Neural-network predictions for real and hypothetical materials (not simulated directly).

ordered MgSe$_{0.5}$S$_{0.5}$ [R3m]
functional: ML-r2SCAN+rVV10
remark: without LO-TO splitting
highest zone-center phonon: 349 cm-1

MgCdGe$_{2}$As$_{4}$ [I$\bar{4}$], $\mathrm{Va_{Mg}}$ (q = 0) defect, Mg-rich
functional: ML-r2SCAN
formation energy: 3.16 eV

CaCl$_{2}$(010) on InP(110)
functional: ML-r2SCAN+rVV10 with HSE06 band edges
valence offset (film less substrate): -2.89 eV

NaSbO$_{3}$–YAlO$_{3}$ heterointerface grown on LaAlO$_{3}$(001)
functional: an ML model of a dielectric-dependent hybrid + SOC
remark: this method failed a lab check
hole barrier from the first layer into the second: -0.74 eV

monoclinic KZn2Br5 [P2/m, #10]
functional: ML-r2SCAN+rVV10
remark: without LO-TO splitting
highest zone-center phonon: 267 cm-1

Mn$_{6}$Fe$_{2}$Co$_{8}$Ge$_{3}$ [Cmcm]
functional: ML-r2SCAN
plasma frequency: 3.23 eV

bcc W(110) with a PtSi(100) overlayer
functional: ML-r2SCAN+rVV10
remark: this method failed a lab check
work of separation: 4.34 J/m²

BaPdScGa [I$\bar{4}$m2]
functional: ML-r2SCAN
predicted band gap: 0.00 eV

Ti in Pt at 700 K
functional: ML-r2SCAN
free energy of segregation to grain boundaries: 0.03 eV

PbTiO$_{3}$–KNbO$_{3}$ heterointerface grown on BaHf$_{0.75}$Ti$_{0.25}$O$_{3}$(001)
functional: an ML model of a dielectric-dependent hybrid + SOC
remark: this method failed a lab check
hole barrier from the first layer into the second: 0.71 eV

amorphous ZrBaNH (atomic ratio Zr:Ba:N:H = 55:6:18:21, density 1.830 g/cm³)
functional: ML-r2SCAN+rVV10
remark: a learned potential made the glass
Young's modulus: 80 GPa

Cs$_{2}$Be$_{3}$Te$_{4}$ [Ibam], calculated at 300 K
functional: ML-r2SCAN+rVV10
isotopically pure lattice thermal conductivity: 1.57 W/(m K)

MgZn$_{2}$Si$_{15}$P$_{6}$ [P1]
functional: ML-HSE06
predicted band gap: 1.00 eV

DyBiSe$_{3}$ [Pnma], calculated at 300 K
functional: ML-r2SCAN
isotopically pure lattice thermal conductivity: 1.19 W/(m K)

Cs$_{8}$H$_{3}$B [Pnma]
functional: ML-r2SCAN
shear modulus: 3.60 GPa

Sc3Ir2CuAl3 [P-62m]
functional: ML-r2SCAN
plasma frequency: 4.14 eV